These notes report only estimates from a machine-learned model of what the named methods would give, not calculations or measurements. Some random noise has been added.

Estimated r²SCAN | a substitutional boron atom placed at the LaPb$_3$-on-Ge(001) interface (remark: an idealized interface) | segregation energy (minimum dopant energy over interface sites minus its energy within the semiconductor) | about -0.7 eV
Method: estimated HSE; property: binding energy (positive if they attract) (between neutral defects); structure: a Mo–Ag defect pair (Mo(In)–Ag(i)) in ZB indium phosphide; value: 0.35 eV.
The estimated r2SCAN+rVV10 prediction for the impurity-modified work of separation of an interface holding 4.3 atoms of oxygen per square nanometre between Sr(111) and TiAl-terminated antiperovskite-type Ti$_3$AlC(001) (remark: this method has passed no lab check, and failed one on pairs that react) is 1.0 J/m2.
What does estimated r²SCAN give for the segregation energy per atom (most stable interface position minus a position inside the semiconductor) of the indium-on-Si substitution located at the Si(001)/ScCu (relaxed from COD 1523972) boundary (remark: an idealized interface)? about -1.3 eV.
For a system consisting of the Se_Si substitutional defect sitting between the NiSi (MnP type) film and the SiGe(001) surface (remark: an idealized interface), the estimated r²SCAN segregation energy (final minus initial energy as the dopant leaves the semiconductor interior for the best interface site) is -2.4 eV.
Result for a pair made of an interstitial vanadium atom and an interstitial Cu atom in bixbyite In2O3 (#206), estimated HSE level, binding energy (positive if they attract) (between neutral defects): 0.35 eV.
Checked the estimated r²SCAN film-substrate work of separation (including relaxation, with the impurity remaining on the surface where it is more stable) for a layer of TiN(001) on a substrate of Mo-terminated CuAl2-type Mo$_2$B(001) with a sheet density of 2.5e14 titanium atoms per cm² sandwiched between them (remark: not checked against measurements) and got 2.0 J/m2.
According to estimated r²SCAN, the work of separation for an overlayer of Pd(001) on Sr-terminated orthorhombic perovskite-type SrHfO$_3$(101) with chlorine impurities at 1.2e15 cm⁻² at the buried interface (remark: not checked against measurements) equals 1.0 J/m2.
For the relaxed separation work (lower of the values for leaving the impurity on the film or on the substrate) of an interface holding chlorine at an areal density of 13.2 nm^-2 between Tl(0001) and rock salt-type ZrC(001) (remark: not checked against measurements), estimated r²SCAN yields 0.4 J/m2.
The entry for the complex formed when the Al_i defect joins a complex of one vacancy and four Si on adjoining lattice sites in diamond-cubic germanium (No. 227) records the estimated HSE attachment energy (one extra neutral interstitial joining a neutral cluster, positive if bound) as 5.8 eV.
With the estimated r²SCAN functional, the interfacial segregation energy for the B_Si substitutional defect in the interfacial region of V$_2$H (relaxed from COD 2300580)/Si(001) (remark: an idealized interface) works out to -0.78 eV.
The table lists the estimated r2SCAN+rVV10 impurity-modified work of separation for Tl(0001) in contact with delafossite-type PtCoO$_2$(11$\bar{2}$0) across an interface containing a sheet density of 1.4e15 hydrogen atoms per cm² (remark: this method has passed no lab check, and failed one on pairs that react) as 0.8 J/m2.
Method: estimated r²SCAN; property: relaxed film-substrate work of separation; structure: Ti(0001) on WC-terminated ζ-Fe2N-type W$_2$C(110) with 7.5 fluorine atoms per square nanometre trapped beneath the film (remark: not checked against measurements); value: 2.9 J/m2.
[estimated r²SCAN] The segregation energy for beryllium on a host lattice site at the interface between LaCu$_2$ and Si(001) (remark: an idealized interface) is -2.2 eV.
In estimated HSE, the pair binding energy (neutral defects, energy cost of separating the pair) associated with Hf on Si's site next to interstitial Mn in Si2N2O (Cmc21) is 0.7 eV.
For a sulfur–zirconium defect pair (S_O–Zr_i) in cubic scandium oxide, we find the estimated HSE binding energy (positive if they attract) (between neutral defects) to be about 0.8 eV.
